Machine-learning estimates, not calculations

compound  theory  remark  work of separation (WoS) [J/m²]
I4/mcm Nb5Si3(110) on P21/m In6S7(001)  estimated r2SCAN+rVV10  this method failed a lab check: work of separation  2.8
ruthenium diphosphide (010) on a barium magnesium tungstate (111) substrate  estimated r2SCAN+rVV10  -  0.7